{"compound": "Y5Ge3", "space_group": "P63/mcm", "system": "neutral vacant germanium site, germanium-rich environment", "method": "ML-r²SCAN", "formation energy [eV]": 3.7}
{"compound": "Be2InPN4", "space_group": "I-42m", "method": "ML-r²SCAN, without spin-orbit coupling, over all directions", "electron effective mass [m_e]": 0.4}
{"compound": "Y2CuLa", "space_group": "Cmcm", "method": "ML-r²SCAN", "shear modulus [GPa]": 20}
{"compound": "In2PAs", "space_group": "I-42d", "system": "(213) surface", "method": "ML-r²SCAN", "ionization potential [eV]": 5.1}
{"compound": "6H-SiC (0001) with a Sr5Si3 overlayer", "method": "ML-r²SCAN", "interface energy [J/m²]": 1.6}
{"compound": "PdMg3", "space_group": "Pm-3m", "method": "ML-r²SCAN", "resistivity at 300 K [μΩ cm]": 6}
{"compound": "InCuSeS", "space_group": "Cc", "system": "cobalt replacing copper", "method": "ML-r²SCAN with HSE06 band edges", "remark": "further charges may be stable", "transition level above valence band (+1/0) [eV]": 0.9}
{"compound": "MgAg6Zn5", "space_group": "Immm", "method": "ML-r²SCAN", "shear modulus [GPa]": 28}
{"compound": "In0.625Ga0.375As0.6875P0.3125–InGaAs (43.75% In) heterointerface on InAs(001)", "method": "ML-HSE06 with spin–orbit coupling", "remark": "this method failed a lab check", "hole barrier from the first layer into the second [eV]": -0.1}
{"compound": "Th2Mn7Ga3Ni3P4Pd3", "space_group": "R3m", "method": "ML-r²SCAN", "formation energy [eV/atom]": -0.7}
{"compound": "HgAgF6", "space_group": "P-1", "system": "interchange of one Ag atom and one Hg atom, charge: 0", "method": "ML-r²SCAN", "energy to exchange two nearby atoms [eV]": 0.5}
{"compound": "Y2Mn3Al", "space_group": "C2", "system": "(010) surface", "method": "ML-r²SCAN", "surface energy [J/m2]": 1.4}